## Ti2SrZn2P4 (space group C2/m)
ML-LAK results
E_f: -0.86 eV atom⁻¹

## Cu3As (space group I4/mmm), (112) surface
an ML model of the study of adsorption in HSE06+D4 (starting from r²SCAN's structures) results
energy of adsorption of OH from the D4-corrected HSE06 hybrid functional: 0.19 eV

## Cd3ZnTe4 (space group P-43m)
ML-DFT-r2SCAN results
static ε_r: 10.6

## Fe5Mn24 (space group I-43m)
ML-DFT-r2SCAN results
estimated electronic band gap: 0.00 eV

## Hf29.6Al6.7Si3.2O30.3N30.3 glass
ML-r²SCAN with HSE06's shift results
remark: a learned potential made the glass; this method failed a lab check
estimated Tauc gap: 3.45 eV

## GaAs0.8125P0.1875/Si0.8125Ge0.1875 on Si0.5Ge0.5(001)
ML-HSE06+SOC results
remark: this method failed a lab check
conduction-band offset (second layer minus the first layer): -0.53 eV

## Ge7Pd8S24Sn (space group Pmma)
ML-r²SCANh results
E_f: -0.46 eV atom⁻¹

## Cu2Pd3Te4 (space group P2_1/c), (001) surface
ML-r²SCAN+rVV10 results
vacuum work function: 4.92 eV

## amorphous SiO2/HfO2 with an oxide layer of 50% Nd and 50% P
ML-DFT-r2SCAN results
remark: a learned potential made the glass; this method failed a lab check; the HfO2 is largely crystalline
threshold voltage shift: -0.439 V

## Cd4CuGeSe8Sn2 (space group P-1), neutral Cu vacancy, Cu-rich chemical potentials
ML-DFT-r2SCAN results
E_form: 0.34 eV

## CdAl2Pb (space group I4/mmm)
ML-DFT-r2SCAN results
K_0: 55 GPa

## rock-salt KI(100)/orthorhombic Si2N2O(110) junction
ML-r²SCAN+rVV10 results
remark: this method failed a lab check
ideal work of separation: 0.69 J/m2